Task: estimate the ML-r²SCAN result for MoB on InP(001).
Answer: γ_int 1.52 J m⁻²

Task: estimate the ML-r²SCAN result for HfGa2 on InAlP2(001).
Answer: γ_int 0.48 J m⁻²

Task: estimate the ML-r²SCAN result for ErGa2 on AlP(001).
Answer: γ_int 0.41 J m⁻²

Task: estimate the ML-r²SCAN result for the YRh–Ga2AsSb(001) interface.
Answer: γ_int -0.31 J m⁻²

Task: estimate the ML-r²SCAN result for the ErAu2–SiGe(100) interface.
Answer: γ_int 0.63 J m⁻²

Q: What does ML-r²SCAN give for TiSi on AlAs(001)?
A: The γ_int is 1.09 J m⁻².

Task: estimate the ML-r²SCAN result for TiGe2 on 3C-SiC(110).
Answer: γ_int 2.16 J m⁻²

Task: estimate the ML-r²SCAN result for the TiSi–ZnSe(110) interface.
Answer: γ_int 0.61 J m⁻²